Estimates, from a fitted model

ML-estimated thermionic work function [electron volts]:
Ba₀.₈Sr₀.₂HfO₃: 3.83
La₀.₀₈Sr₀.₉₂B₆: 2.98
Na₆GeSb₂Te₂S₈: 4.66
B4O: 5.40
La₀.₁Sr₀.₉B₆: 2.94
Nb3Te8: 4.71
B₀.₂Cr₁.₈O₃: 5.11
Li₄CeGe₂: 2.94
orthorhombic Na₂F₃ (space group Immm, #71): 5.84
CsPd₀.₄Pt₁.₆P₂: 2.14
ZrS₁.₇Se₀.₃: 5.30
Bi₂SnS₄: 5.31
CH₅N₂GeBr₃: 5.03
Sc1.8In0.2S3: 4.81
EuSnS2 (space group Pnma): 3.81
Bi₁.₈La₀.₂O₃: 4.87
Ho₀.₀₅Nd₀.₉₅: 3.15
K₂Hf₀.₂₅Zr₀.₇₅F₆: 4.66
tetragonal KAsFe (space group P4/nmm, #129): 2.17
Ti1.007S1.9Se0.1: 5.86
NiN2: 4.99
Cs₂TaAgSe₄: 3.91
molybdenum monocarbide: 4.98
Xe₀.₄Na₀.₆: 2.60